Machine-learning estimates, not calculations

{"formula": "HfZrO4", "sg": "Pc", "case": "nearest-neighbor pair of Ga on the Zr site and Fe on the Zr site, an ordered alloy", "xc": "surrogate HSE06", "remark": "shallow levels aren't counted", "thermodynamic +1/0 level above the valence band [eV]": 0.86}
{"formula": "alpha-quartz SiO2", "sg": "P3221", "case": "I on the O sublattice in the first coordination shell of the O_i defect", "xc": "estimated HSE06", "remark": "shallow levels aren't counted", "ε(0/-1) − E_V [eV]": 3.8}
{"formula": "rutile TiO2", "case": "Zr on the Ti site next to a Ni atom at an interstitial site", "xc": "surrogate HSE06", "remark": "shallow levels aren't counted", "transition level above valence band (+2/+1) [eV]": 1.78}
{"formula": "baddeleyite-type HfO2", "case": "Si_O-Be_i pair", "xc": "surrogate HSE06", "remark": "shallow levels aren't counted", "+2/0 ionization level above the VBM [eV]": 2.73}
{"formula": "diamond cubic Si", "sg": "Fd-3m", "case": "first-neighbour pair formed by interstitial Li and an extra N atom between lattice sites", "xc": "estimated HSE06", "remark": "shallow levels aren't counted", "E(+1/0) − E_VBM [eV]": 0.17}
{"formula": "quartz-type GeO2", "case": "1NN complex of Fe substituting for Ge with a vacancy on the Ge sublattice", "xc": "ML-estimated HSE06", "remark": "shallow levels aren't counted", "+1/0 level, VBM-referenced [eV]": 1.31}
{"formula": "4H-SiC", "sg": "P63mc", "case": "single Fe interstitial adjacent to Zn on the Si sublattice", "xc": "surrogate HSE06", "remark": "shallow levels aren't counted", "position of the +1/0 level above the VBM [eV]": 0.14}
{"formula": "α-Al2O3", "case": "C on Al's site next to interstitial Cu", "xc": "surrogate HSE06", "remark": "shallow levels aren't counted", "+1/0 level, VBM-referenced [eV]": 4.16}